Machine-learning estimates, not calculations

{"formula": "Cmcm ZrSi(111) on Fm-3m Al(111)", "xc": "estimated r2SCAN+rVV10", "work per unit area to separate the interface into two free surfaces [J m⁻²]": 2.1}
{"formula": "BaCeO₃ (010) on MgGeAs₂ (001)", "xc": "estimated r2SCAN+rVV10", "work per unit area to separate the interface into two free surfaces [J m⁻²]": 1}
{"formula": "Al (111) on PbSe (111)", "xc": "estimated r2SCAN+rVV10", "remark": "this method failed a lab check: work of separation", "work per unit area to separate the interface into two free surfaces [J m⁻²]": 0.5}
{"formula": "P21/m In6S7(101) on P-3m1 CaMg2As2(0001)", "xc": "estimated r2SCAN+rVV10", "work per unit area to separate the interface into two free surfaces [J m⁻²]": 0.7}
{"formula": "Li (100) on Y₂BiO₂ (103)", "xc": "estimated r2SCAN+rVV10", "work per unit area to separate the interface into two free surfaces [J m⁻²]": 1.2}
{"formula": "V (110) on AgAlTe₂ (103)", "xc": "estimated r2SCAN+rVV10", "remark": "this method failed a lab check: work of separation", "work per unit area to separate the interface into two free surfaces [J m⁻²]": 2.4}
{"formula": "P42/n Nb3Si(110) on P-31m Ta2N(10-10)", "xc": "estimated r2SCAN+rVV10", "work per unit area to separate the interface into two free surfaces [J m⁻²]": 4.7}
{"formula": "Pm-3m RuAl(110) on P6422 TaSi2(0001)", "xc": "estimated r2SCAN+rVV10", "work per unit area to separate the interface into two free surfaces [J m⁻²]": 4.9}
{"formula": "Ag (100) on MnPt (001)", "xc": "estimated r2SCAN+rVV10", "work per unit area to separate the interface into two free surfaces [J m⁻²]": 3.3}
{"formula": "RuO₂ (110) on FeRh (100)", "xc": "estimated r2SCAN+rVV10", "work per unit area to separate the interface into two free surfaces [J m⁻²]": 4.2}
{"formula": "P6/mmm LaGa2(10-12) on Pm-3m PdCu3(110)", "xc": "estimated r2SCAN+rVV10", "work per unit area to separate the interface into two free surfaces [J m⁻²]": 3}
{"formula": "Pm-3m TmIn3(110) on Fm-3m Al(100)", "xc": "estimated r2SCAN+rVV10", "work per unit area to separate the interface into two free surfaces [J m⁻²]": 1.7}
{"formula": "C2/c Pd5B2(100) on P63/mmc Hf(10-11)", "xc": "estimated r2SCAN+rVV10", "work per unit area to separate the interface into two free surfaces [J m⁻²]": 4.3}
{"formula": "I4/mcm W2B(211) on Pm-3m MgAu(110)", "xc": "estimated r2SCAN+rVV10", "work per unit area to separate the interface into two free surfaces [J m⁻²]": 2.8}
{"formula": "Hf₅Si₃ (101̄0) on Mg (101̄0)", "xc": "estimated r2SCAN+rVV10", "work per unit area to separate the interface into two free surfaces [J m⁻²]": 2.5}
{"formula": "NbB (010) on Ti₅Si₄ (100)", "xc": "estimated r2SCAN+rVV10", "work per unit area to separate the interface into two free surfaces [J m⁻²]": 4.2}
{"formula": "Ti₃SiC₂ (0001) on ZrMo₂ (110)", "xc": "estimated r2SCAN+rVV10", "work per unit area to separate the interface into two free surfaces [J m⁻²]": 5.1}
{"formula": "TiSb₂ (112) on TiIr₃ (110)", "xc": "estimated r2SCAN+rVV10", "work per unit area to separate the interface into two free surfaces [J m⁻²]": 3.7}
{"formula": "Pd₂Ge (112̄1) on tetragonal MoO₂ (100)", "xc": "estimated r2SCAN+rVV10", "work per unit area to separate the interface into two free surfaces [J m⁻²]": 1}
{"formula": "P63/mmc Sr(10-10) on I4/mcm Ta2Ni(110)", "xc": "estimated r2SCAN+rVV10", "work per unit area to separate the interface into two free surfaces [J m⁻²]": 2.3}
{"formula": "LiTl (100) on Li₂S (111)", "xc": "estimated r2SCAN+rVV10", "remark": "this method failed a lab check: work of separation", "work per unit area to separate the interface into two free surfaces [J m⁻²]": 0.7}
{"formula": "P63mc PbI2(0001) [4H polytype] on I-42d CuInS2(110)", "xc": "estimated r2SCAN+rVV10", "work per unit area to separate the interface into two free surfaces [J m⁻²]": 0.2}
{"formula": "Pnma FeB(110) on Fm-3m Li2Se(110)", "xc": "estimated r2SCAN+rVV10", "remark": "this method failed a lab check: work of separation", "work per unit area to separate the interface into two free surfaces [J m⁻²]": 1.1}
{"formula": "trigonal La₂O₃ (011̄1) on rhombohedral InSe (0001)", "xc": "estimated r2SCAN+rVV10", "work per unit area to separate the interface into two free surfaces [J m⁻²]": 0.4}
{"formula": "P63/mmc Ta3AlC2(0001) on Fm-3m MgSe(100)", "xc": "estimated r2SCAN+rVV10", "remark": "this method failed a lab check: work of separation", "work per unit area to separate the interface into two free surfaces [J m⁻²]": 1.6}